Predictions of a model fitted to DFT (not calculations):

* Si2Ir3Pt3 (space group Pmmm): ML-r2SCAN average volume per atom 13.9 A^3/atom
* Sr3Bi2Zn2Sc2O5 (space group I4/mmm, no. 139): ML-r2SCAN average volume per atom 18.5 A^3/atom